Predictions of a model fitted to DFT for known or invented materials (not simulated directly).

Crystal, Functional, Remark, Formation energy [eV/atom]
"amorphous boron-hydrogen (65 at.% B and 35 at.% H, ρ = 1.688 g/cm³)", ML-r2SCAN+rVV10, a learned potential made the glass, 0.1
amorphous In60Se40, ML-r2SCAN+rVV10, a learned potential made the glass, -0.4
a-Al0.71Hf0.19Ti0.1O1.65, ML-r2SCAN+rVV10, a learned potential made the glass, -3.3
a-Al0.59Ca0.21P0.2O1.59, ML-r2SCAN+rVV10, a learned potential made the glass, -3.1
"amorphous aluminum silicon boron oxynitride (Si/(Al+Si+B) = 0.18, B/(Al+Si+B) = 0.16, N/(N+O) = 0.27)", ML-r2SCAN+rVV10, a learned potential made the glass, -2.5
a-Hf0.37In0.35Ga0.16Sn0.12O1.75, ML-r2SCAN+rVV10, a learned potential made the glass, -2.6
Ni0.62B0.26Co0.12 metallic glass, ML-DFT-r2SCAN, a learned potential made the glass, -0.1
amorphous La51As17Te24S8, ML-r2SCAN+rVV10, a learned potential made the glass, -1.5